Surrogate-model predictions

With estimated HSE06, we obtain for a Hf_B substitution next to zinc on the boron site in c-BN a binding energy for all-neutral constituents of 4.94 eV.
Calculations on an extra N atom between lattice sites adjacent to Ta substituting for Hf in polar orthorhombic HfO2 with surrogate HSE06 yield a binding energy (Fermi level at the host's own trapped hole's level) of -0.81 eV.
With ML-predicted r2SCAN, we obtain for the interstitial Si atom carrying total charge +2 in Ga2O3 in C2/m (β-phase) a kinetic barrier to long-range diffusion of 0.97 eV.
With ML-estimated HSE06, we obtain for the F_O-Zn_Ge complex in rutile GeO2 (remark: shallow levels aren't counted) a transition level above valence band (+1/0) of 0.43 eV.
With estimated HSE06, we obtain for Mo_int in charge state +2 in bixbyite In2O3 a long-range migration barrier of 1.64 eV.
Calculations on the +1 state of As substituting O and migrating via a O vacancy in α-Al2O3 with estimated HSE06 yield a migration energy of 2.9 eV.
With ML-estimated HSE06, we obtain for the Re_Ga substitutional defect adjacent to Si occupying one Ga site in zinc-blende GaAs in F-43m a fixed-charge binding energy for Re_Ga(-1) + Si_Ga(+1) → Re_Ga–Si_Ga(0) of 0.32 eV.
Calculations on a single N interstitial directly beside Cu at an interstitial site in silicon with ML-HSE06 yield a pair binding energy (Cu_i(+1) + N_i(+1) → Cu_i–N_i(+2)) of 0.27 eV.
Calculations on P on Ga's site next to interstitial Cr in wurtzite GaN in P63mc with ML-estimated HSE06 yield a binding energy (positive if they attract) (P_Ga(+1) + Cr_i(0) → P_Ga–Cr_i(+1)) of 1.38 eV.
With estimated HSE06, we obtain for Sn on In's site next to interstitial Cr in zinc-blende InP (remark: shallow levels aren't counted) a position of the +3/+2 level above the VBM of 0.05 eV.
Calculations on the +3 state of interstitially diffusing Y in SiO2 (α-quartz) with ML-estimated r2SCAN yield a migration barrier of 0.56 eV.
With ML-predicted HSE06, we obtain for the Be_C-P_C complex in 4H-SiC in P63mc a binding energy for Be_C(-2) + P_C(+1) → Be_C–P_C(-1) of 0.94 eV.
Calculations on a Cl_O substitution paired with substitutional nitrogen on the oxygen sublattice in hexagonal La2O3 with ML-predicted HSE06 yield a binding energy (positive if they attract) (Cl_O(+1) + N_O(+4) → Cl_O–N_O(+5)) of 0.02 eV.
Calculations on the first-neighbour pair formed by an interstitial Ni atom and P occupying one O site in cuprite Cu2O with ML-estimated HSE06 (remark: shallow levels aren't counted) yield a ε(+1/0) above the valence band maximum of 0.82 eV.
Calculations on a nearest-neighbor pair of a Li atom at an interstitial site and C at an O site in Hf0.5Zr0.5O2 in hafnia's polar orthorhombic form, with Hf and Zr in alternate (001) planes with surrogate HSE06 yield a fixed-charge binding energy for C_O(0) + Li_i(+1) → C_O–Li_i(+1) of 0.44 eV.
With ML-HSE06, we obtain for the Mg_Mo-Ta_Mo pair in 2H-MoS2 in P63/mmc (remark: shallow levels aren't counted) a transition level above valence band (-3/-4) of 1.38 eV.
With surrogate r2SCAN, we obtain for the 0 state of the Mo interstitial in monoclinic ZrO2 a hopping barrier for long-range diffusion of 2.6 eV.
With ML-HSE06, we obtain for a nearest-neighbor pair of an Al_i interstitial and a rhenium atom occupying an aluminum site in wurtzite AlN an energy lowering upon pairing, Re_Al(-1) + Al_i(0) → Re_Al–Al_i(-1) of 2.84 eV.
With surrogate HSE06, we obtain for the interstitial Fe atom carrying total charge +3 in wurtzite ZnO a long-range migration barrier of 1.03 eV.
With ML-HSE06, we obtain for the La_Y-Si_Y complex in cubic Y2O3 in Ia-3 (remark: shallow levels aren't counted) a charge transition level (-1/-2) below the conduction band minimum of 0.22 eV.
Calculations on a Be_Cd substitution next to a N interstitial in zinc-blende CdTe with estimated HSE06 (remark: shallow levels aren't counted) yield a location of ε(+1/0) above the valence band edge of 0.46 eV.
Calculations on Fe on Sn moving with a neighbouring V_Sn in charge state -3 in SnO2 in P42/mnm (rutile) with surrogate HSE06 yield an activation energy for migration of 2.65 eV.
With estimated r2SCAN, we obtain for vacancy-mediated P diffusion in BeO in P63mc (wurtzite, on Be's site, paired with a vacancy of Be, charge +1) a migration enthalpy of 3.16 eV.
Calculations on a nearest-neighbor pair of Zn in place of one Ge atom and substitutional N on the Ge sublattice in germanium with estimated HSE06 yield a binding energy (positive if they attract) (between neutral defects) of 1.72 eV.